# Values estimated by a neural network (not first-principles results)

[ML-r2SCAN] Zn2Mg3 [Immm, #71]: bulk elastic modulus = 53 GPa
[ML-PBEsol] Zr6Li2NaN9 [Fmmm, #69]: bulk elastic modulus = 175 GPa
[ML-r2SCAN] Zr2Sc3ON4 [R-3m, #166]: bulk elastic modulus = 224 GPa
[ML-r2SCAN] AlCo4Mn2Si [R-3m, #166]: bulk elastic modulus = 218 GPa